Machine-learning estimates, not calculations

## CuAu-I ordered InGaAs2 in P-4m2, K on In's site next to Sr on In's site, an ordered alloy
surrogate HSE06 results
neutral binding energy: 0.28 eV

## InGaZnO4 in P2/m, Mg substituting for In next to Re in place of one Zn atom, an ordered alloy
ML-estimated HSE06 results
binding energy (positive if they attract) (Mg_In(-1) + Re_Zn(+4) → Mg_In–Re_Zn(+3)): 1.14 eV

## polar orthorhombic HfO2, V_O defect with the Se_O substitutional defect as its nearest neighbour
surrogate HSE06 results
binding energy of the +1 complex: 0.86 eV

## Si-I, As on Si's site next to Cl on Si's site
ML-HSE06 results
binding energy at E_F = the valence band's top: -0.18 eV

## hexagonal GaN, C on Ga's site next to interstitial Co
estimated HSE06 results
binding energy (positive if they attract) (C_Ga(+1) + Co_i(+2) → C_Ga–Co_i(+3)): 0.39 eV

## alpha-Al2O3 in R-3c, W on the Al site paired with a Cu atom at an interstitial site
ML-predicted HSE06 results
binding energy evaluated at the conduction band's bottom: 1.36 eV

## cubic BN, Si at a site normally held by N adjacent to Ga at a site normally held by B
ML-predicted HSE06 results
binding energy with pair and constituents neutral: -0.01 eV

## bulk 2H-MoS2, Be_i-K_i pair
surrogate HSE06 results
neutral-state association energy: 0.25 eV

## β-Si3N4, Ca_Si-O_N complex
surrogate HSE06 results
E_B (neutral): 5.15 eV

## sinoite (Si2N2O), P on N's site next to Sb on Si's site
surrogate HSE06 results
binding energy (positive if they attract) (P_N(-2) + Sb_Si(-1) → P_N–Sb_Si(-3)): 0.91 eV

## monoclinic ZrO2, Li_i defect as a nearest neighbour of In on the Zr sublattice
surrogate HSE06 results
fixed-charge binding energy for In_Zr(-1) + Li_i(-1) → In_Zr–Li_i(-2): 0.28 eV

## cubic In2O3, S_O-S_O complex
estimated HSE06 results
binding energy (positive if they attract) (between neutral defects): 0.21 eV

## α-quartz SiO2, Sn on Si's site next to Te on O's site
ML-estimated HSE06 results
binding energy of the complex formed via Sn_Si(0) + Te_O(+1) → Sn_Si–Te_O(+1): 0.98 eV

## rutile TiO2 in P42/mnm, Si on Ti's site next to interstitial H
surrogate HSE06 results
binding energy (positive if they attract) (Fermi level at mid-gap): 0.17 eV

## 4H-SiC, Li on the Si sublattice next to one Mg atom in place of a host Si atom
estimated HSE06 results
charge-conserving binding energy for Li_Si(0) + Mg_Si(+1) → Li_Si–Mg_Si(+1): 0.44 eV

## wurtzite AlN, single Cl atom replacing N in the first coordination shell of the Mn-on-Al substitution
ML-predicted HSE06 results
association energy for Cl_N(+2) + Mn_Al(-1) → Cl_N–Mn_Al(+1): 1.72 eV

## rutile SnO2 in P42/mnm, N on O's site next to Si on Sn's site
ML-HSE06 results
binding energy for E_F pinned at mid-gap: 0.12 eV

## fluorite CaF2, Co_i interstitial beside I in place of one F atom
surrogate HSE06 results
Fermi-level-dependent binding energy at mid-gap: 0.51 eV

## HfZrO4 in Pc, C on Zr's site next to Ca on Zr's site, an ordered alloy
ML-predicted HSE06 results
energy released by the reaction C_Zr(-2) + Ca_Zr(-2) → C_Zr–Ca_Zr(-4): -0.05 eV

## quartz-type GeO2, C_O-W_Ge complex
surrogate HSE06 results
binding energy, neutral complex from neutral partners: 2.27 eV

## ZB GaAs, Re on the Ga sublattice as a nearest neighbour of a vacancy on the As sublattice
surrogate HSE06 results
binding energy for Re_Ga(+1) + v_As(+1) → Re_Ga–v_As(+2): 0.38 eV

## tetragonal SrTiO3, Fe on the Ti site paired with an extra, interstitial F atom
ML-predicted HSE06 results
pair binding energy (Fe_Ti(-2) + F_i(-1) → Fe_Ti–F_i(-3)): 0.11 eV

## hexagonal La2O3 in P-3m1, Al on La's site next to Mg on La's site
surrogate HSE06 results
binding energy of the complex formed via Al_La(+1) + Mg_La(0) → Al_La–Mg_La(+1): 0.47 eV

## zircon-type ZrSiO4, first-neighbour pair formed by S substituting for O and La occupying one Zr site
ML-HSE06 results
charge-conserving binding energy for La_Zr(-1) + S_O(0) → La_Zr–S_O(-1): 0.12 eV

## zinc-blende ZnSe in F-43m, C on Zn's site next to a vacancy of Zn
surrogate HSE06 results
neutral complex dissociation energy: 3.26 eV

## germanium, Bi on Ge's site next to Zn on Ge's site
ML-estimated HSE06 results
binding energy for Bi_Ge(+1) + Zn_Ge(-2) → Bi_Ge–Zn_Ge(-1): 0.8 eV

## wurtzite ZnO in P63mc, Al substituting for Zn paired with a Fe_i interstitial
estimated HSE06 results
binding energy (positive if they attract) (Fermi level at mid-gap): -0.65 eV

## β-Ga2O3, complex of a Li atom occupying a Ga site and an O atom at an interstitial site
ML-estimated HSE06 results
binding energy (positive if they attract) (Li_Ga(-1) + O_i(+1) → Li_Ga–O_i(0)): 1.99 eV

## wurtzite BeO in P63mc, nearest-neighbour configuration of Cl occupying one O site and one Cu atom in an interstitial position
ML-predicted HSE06 results
binding energy (positive if they attract) (Cl_O(+1) + Cu_i(-1) → Cl_O–Cu_i(0)): 2.05 eV

## zinc-blende CdTe in F-43m, first-neighbour pair formed by substitutional I on the Te site and a single Te vacancy
ML-predicted HSE06 results
binding energy at E_F = the conduction band's bottom: 0.25 eV